Estimates only: a machine-learned model predicted what each named method would give, and no value below is a calculation or measurement. Some random noise has been added.

Next is interstitial Pd added to the vacancy-centred SeV cluster in diamond cubic Si (Fd-3m) (remark: all defects neutral), where ML-estimated HSE06 puts the interstitial trapping energy at 3.5 eV.
In the case of the cobalt interstitial complexed with the sodium interstitial in cubic yttrium sesquioxide, the complex binding energy (positive = bound) for neutral pair from neutral constituents from ML-estimated HSE06 is 0.8 eV.
With the ML-estimated r²SCAN functional, the best-site segregation energy for the Ag interstitial at the boundary between Ge (001) and a film of Ni₃Si (remark: an idealized interface) works out to -2.1 eV.
According to ML-estimated HSE06, the incremental binding energy (separate cluster and interstitial minus the combined complex, all neutral) for the defect in diamond cubic Si (Fd-3m) made by adding a single Al interstitial to a vacant site bordered by four Sn in substitutional positions equals 2.54 eV.
